Estimates for ideal, clean interfaces

{"compound": "MnIr(112)/Ni3Sn4(001)", "method": "ML-estimated r2SCAN+rVV10", "separation work [J m-2]": 3.18}
{"compound": "Fm-3m Pt(110) on F-43m BN(110)", "method": "ML-estimated r2SCAN+rVV10", "remark": "this method failed a lab check: work of separation", "separation work [J m-2]": 1.98}
{"compound": "Nb5Se4(110)/CsCl(110)", "method": "ML-estimated r2SCAN+rVV10", "remark": "this method failed a lab check: work of separation", "separation work [J m-2]": 0.44}
{"compound": "MoSi2(110)/Ta(100)", "method": "ML-estimated r2SCAN+rVV10", "separation work [J m-2]": 4.35}
{"compound": "CsS(011)/Gd3NbO7(111)", "method": "ML-estimated r2SCAN+rVV10", "separation work [J m-2]": 1.09}
{"compound": "NbSi2(10-10)/CaZnF4(101)", "method": "ML-estimated r2SCAN+rVV10", "remark": "this method failed a lab check: work of separation", "separation work [J m-2]": 1.67}
{"compound": "WC(10-10)/Sb2Se3(101)", "method": "ML-estimated r2SCAN+rVV10", "remark": "this method failed a lab check: work of separation", "separation work [J m-2]": 0.74}
{"compound": "HfSi(001)/CuGaSe2(101)", "method": "ML-estimated r2SCAN+rVV10", "remark": "this method failed a lab check: work of separation", "separation work [J m-2]": 1.59}
{"compound": "Pd3Sn(111)/Ta2GaC(0001)", "method": "ML-estimated r2SCAN+rVV10", "separation work [J m-2]": 4.27}
{"compound": "Ca(111)/LiYF4(112) (scheelite structure)", "method": "ML-estimated r2SCAN+rVV10", "remark": "this method failed a lab check: a work of adhesion's change between two substrates", "ideal work of separation (W_sep) [J m-2]": 0.6}
{"compound": "Cmcm CaTi2O4(021) on P63/mmc Nb2AlC(0001)", "method": "ML-estimated r2SCAN+rVV10", "separation work [J m-2]": 3.62}
{"compound": "tetragonal YSi2(001)/AgScSe2(0001)", "method": "ML-estimated r2SCAN+rVV10", "remark": "this method failed a lab check: work of separation", "separation work [J m-2]": 1.29}
{"compound": "Pmmn Cu3Al(100) on R-3m B(10-11)", "method": "ML-estimated r2SCAN+rVV10", "remark": "this method failed a lab check: work of separation", "separation work [J m-2]": 3.37}
{"compound": "IrSi(010)/WS2(0001)", "method": "ML-estimated r2SCAN+rVV10", "remark": "this method failed a lab check: work of separation", "separation work [J m-2]": 1.32}
{"compound": "Ta5N6(0001)/rhombohedral LaAlO3(0001)", "method": "ML-estimated r2SCAN+rVV10", "remark": "this method failed a lab check: work of separation", "separation work [J m-2]": 2.65}
{"compound": "Fm-3m ZrB12(110) on I4/mmm OsAl2(101)", "method": "ML-estimated r2SCAN+rVV10", "remark": "this method failed a lab check: work of separation", "separation work [J m-2]": 3.69}